We used a machine-learned model to estimate what the named method would give for every value below; these are not calculations or measurements. Some random noise has been added.

As for Pd on Ga's site next to interstitial N in wurtzite GaN (P63mc), the binding energy (isolated defects minus complex) for neutral pair from neutral constituents with estimated HSE06 hybrid DFT comes out at 1.2 eV.
The estimated r2SCAN+rVV10 value of the work of separation (relaxed separated slabs minus the joined interface, per unit area, with the impurity on its preferred side) for lead(111) in contact with Ti-ended Ti2AlC(0001) across an interface containing S at 0.43 monolayer coverage (remark: this method has passed no lab check, and failed one on pairs that react) is 1.05 J/m2.
For reference, the estimated HSE06 hybrid DFT pair binding energy (neutral charge states, negative if unbound) for molybdenum diselenide monolayer with Sn on the Mo sublattice sitting right next to S substituting for Se is 0.2 eV.
The short answer is that the estimated r2SCAN+rVV10 work of adhesion (energy per area to part the interface into relaxed surfaces, leaving the impurity where the energy is lower) for a film of sodium(110) on Sn-ended zirconium tin carbide (0001) with C at an areal density of 12.2 nm^-2 at the interface (remark: this method has passed no lab check, and failed one on pairs that react) is about 0.44 J/m2.
Method: estimated HSE06 hybrid DFT; property: pair binding energy (neutral pair from neutral constituents, positive means attraction); structure: a zirconium–indium defect pair (Zr_Si–In_Si) in zincblende SiGe (alloy with ordered site occupancy); value: 0.36 eV.
Modelling the vacancy-centred AlSbV cluster in Ge with estimated HSE06 hybrid DFT, one finds that the cluster binding energy (isolated neutral vacancy and dopants minus the neutral cluster) is 2.6 eV.
Next is the interface between palladium(001) and β-silicon nitride-structured silicon nitride (0001) containing 0.60 ML of S (remark: this method failed its lab check), where estimated r2SCAN+rVV10 puts the relaxed separation energy per unit area at 0.64 J/m2.
